| Formula | Functional | Remark | Unrelaxed work of adhesion [J/m²] |
|---|---|---|---|
| crystalline Ru3Rh on amorphous HfSiO4 with 2 O/nm² between them | ML-r2SCAN | a learned potential made the glass | 0.93 |
| crystalline Hf₃TiC₄–HfO₂ interface | ML-r2SCAN | a learned potential made the glass | 1.95 |
| NiLa–SiO₂ interface | ML-r2SCAN | a learned potential made the glass | 2.11 |
| largely disordered Ru₃Au–Al₂O₃ interface | ML-r2SCAN | a learned potential made the glass | 1.23 |
| W₃Ti–Al₂O₃ interface | ML-r2SCAN | a learned potential made the glass | 2.98 |
| Ta₃W–SiO₂ interface | ML-r2SCAN | a learned potential made the glass | 2.53 |
| crystalline MoNb–HfO₂ interface, with 4.5 O/nm² at the interface | ML-r2SCAN | a learned potential made the glass | 2.86 |
| Re₃Cr–HfO₂ interface, with 7 O/nm² at the interface | ML-r2SCAN | a learned potential made the glass | 2.62 |